Machine-learning estimates, not calculations

compound & theory & W_sep [J/m^2] \\
\hline
P21/c ZrO2(11-1) on P42/mnm MgH2(101) & estimated r²SCAN+rVV10 & 1.33 \\
Cu2GeTe3(121) [Imm2]/Ni3Se2(01-12) [R32] interface & estimated r²SCAN+rVV10 & 1 \\